Output of a DFT surrogate for real and hypothetical materials (not simulated directly):

Task: estimate the ML-r²SCAN+U on a learned potential's paths result for Se migration by the interstitial mechanism in PdCrSe2 (R-3m) (path: the easiest).
Answer: migration barrier 0.4 eV

Q: What does ML-r²SCAN+U on a learned potential's paths give for F migration by the interstitial mechanism in NaFe3Sc6Si6O21(BO3)3F (R3m) (charge: -1, path: the easiest)?
A: The migration barrier is 1.1 eV.

Task: estimate the ML-r²SCAN+rVV10 on a learned potential's paths result for Al migration by the interstitial mechanism in Ga7AlP8 (F-43m) (charge: 3, path: the easiest).
Answer: migration barrier 1.2 eV

Q: What does ML-r²SCAN on a learned potential's paths give for calcium diffusing interstitially in Ca₃Au₂Si₂ (Immm) (path: the easiest)?
A: The migration barrier is 0.3 eV.

Task: estimate the ML-r²SCAN+U on a learned potential's paths result for oxygen vacancy migration in Sr₄Mn₃O₁₀ (Cmce) (ion charge: -2, path: the easiest).
Answer: migration barrier 0.5 eV

Q: What does ML-r²SCAN+rVV10 on a learned potential's paths give for lanthanum diffusing interstitially in La₅AuBi₃ (P6₃/mcm) (path: the easiest)?
A: The migration barrier is 0.5 eV.

Q: What does ML-r²SCAN on a learned potential's paths give for carbon vacancy migration in NaMgC₄N₄ (R-3m) (path: the easiest)?
A: The migration barrier is 1.0 eV.

Task: estimate the ML-r²SCAN on a learned potential's paths result for Pd migration by the vacancy mechanism in Mn2Pd5Sb (Pbam) (path: the easiest).
Answer: migration barrier 0.8 eV

Q: What does ML-HSE06 on a learned potential's paths give for barium diffusing interstitially in BaO (Fm-3m) (ion charge: 2, path: the easiest)?
A: The migration barrier is 0.2 eV.

Q: What does ML-r²SCAN on a learned potential's paths give for arsenic diffusing interstitially in PtAs (I4₁md) (path: the easiest)?
A: The migration barrier is 0.4 eV.

Q: What does ML-r²SCAN on a learned potential's paths give for Ca migration by the interstitial mechanism in Ca3GeO (Pm-3m) (charge: 2, path: the easiest)?
A: The migration barrier is 0.2 eV.

Task: estimate the ML-r²SCAN on a learned potential's paths result for S migration by the vacancy mechanism in Zn2CrS3 (Imm2) (path: the easiest).
Answer: migration barrier 1.1 eV

Q: What does ML-r²SCAN on a learned potential's paths give for oxygen vacancy migration in Si₃Te₂O₁₂ (R-3) (ion charge: 2, path: the easiest)?
A: The migration barrier is 1.2 eV.

Task: estimate the ML-r²SCAN+rVV10 on a learned potential's paths result for zirconium vacancy migration in Hf₂Zr₂C₃O (R-3m) (path: the easiest).
Answer: migration barrier 4.0 eV

Q: What does ML-r²SCAN on a learned potential's paths give for nitrogen vacancy migration in C₂₈H₂₀N₂O₄ (P-1) (ion charge: 2, path: the easiest)?
A: The migration barrier is 1.2 eV.

Q: What does ML-r²SCAN on a learned potential's paths give for Ru migration by the vacancy mechanism in WRu7 (P-6m2) (path: the easiest)?
A: The migration barrier is 2.1 eV.

Q: What does ML-HSE06 on a learned potential's paths give for F migration by the interstitial mechanism in Sn5(VO4)3F (P63/m) (charge: -1, path: the easiest)?
A: The migration barrier is 0.5 eV.

Q: What does ML-r²SCAN on a learned potential's paths give for Ra migration by the vacancy mechanism in RaSi2O2N2 (Pbcn) (charge: 2, path: the easiest)?
A: The migration barrier is 0.8 eV.

Q: What does ML-r²SCAN on a learned potential's paths give for yttrium vacancy migration in Y₂Ru₂O₇ pyrochlore (ion charge: 3, path: the easiest)?
A: The migration barrier is 2.5 eV.

Q: What does ML-r²SCAN+U on a learned potential's paths give for O migration by the interstitial mechanism in FrNiAsO4 (R-3) (path: the easiest)?
A: The migration barrier is 0.9 eV.

Task: estimate the ML-HSE06 on a learned potential's paths result for Lu migration by the vacancy mechanism in Lu3AlS6 (Ia-3) (charge: 1, path: the easiest).
Answer: migration barrier 1.2 eV

Q: What does ML-r²SCAN on a learned potential's paths give for titanium vacancy migration in LiMgAl₃TiSi₂O₁₂ (P2₁) (ion charge: 2, path: the easiest)?
A: The migration barrier is 2.3 eV.

Q: What does ML-r²SCAN on a learned potential's paths give for Ge migration by the interstitial mechanism in SrSn9Ge3Pt3Au (Im-3) (path: the easiest)?
A: The migration barrier is 0.6 eV.

Q: What does ML-r²SCAN on a learned potential's paths give for Mn migration by the vacancy mechanism in Mn3Ge (P42/n) (path: the easiest)?
A: The migration barrier is 0.8 eV.